Machine-learning estimates, not calculations

We ran ML-r²SCAN+rVV10 on P21/m TaSe3(10-2) on Fm-3m Rb2SnCl6(100) (remark: this method failed a lab check: work of separation) and found that its work of separation is 0.17 J/m².

We ran ML-r²SCAN+rVV10 on Fm-3m Ir(111) on a C2/m NbTe2(20-1) substrate and found that its work of separation is 1.78 J/m².

We ran ML-r²SCAN+rVV10 on Pnnm FeAs2(010) on an I-42d MgSiAs2(100) substrate and found that its work of separation is 1.29 J/m².

When Cmcm ZrSi(010) on a Fm-3m ErAs(100) substrate is calculated with ML-r²SCAN+rVV10, the work of separation is 1.38 J/m².

We ran ML-r²SCAN+rVV10 on C2/c ZnSiO3(100) on a P6_3mc BeO(0001)A substrate and found that its work of separation is 1.74 J/m².

When R-3m Bi2Te2S(0001) on a R-3m Bi2Te2Se(0001) substrate is calculated with ML-r²SCAN+rVV10, the work of separation is 0.3 J/m².

When P6/mmm CoSn(0001) on a P6_3/mmc Na3Sb(0001) substrate is calculated with ML-r²SCAN+rVV10 (remark: this method failed a lab check: work of separation), the work of separation is 1.12 J/m².

When P-3m1 ZrTe2(0001) on a Pm-3m Ca3SnO(100) substrate is calculated with ML-r²SCAN+rVV10 (remark: this method failed a lab check: work of separation), the work of separation is 0.89 J/m².

We ran ML-r²SCAN+rVV10 on P4/mbm Hf3Si2(110) on an Im-3m W(110) substrate and found that its work of separation is 5.3 J/m².

We ran ML-r²SCAN+rVV10 on Pm-3m PbTiO3(100) on an I4/mmm K2HgO2(001) substrate and found that its work of separation is 1.8 J/m².

We ran ML-r²SCAN+rVV10 on P6_3/mcm Ti5Si3(10-10) on a Pm-3m TlCl(100) substrate (remark: this method failed a lab check: work of separation) and found that its work of separation is 1.03 J/m².

We ran ML-r²SCAN+rVV10 on Pm-3m LaMg(110) on a P6_3/mmc WS2(0001) substrate (remark: this method failed a lab check: work of separation) and found that its work of separation is 1.08 J/m².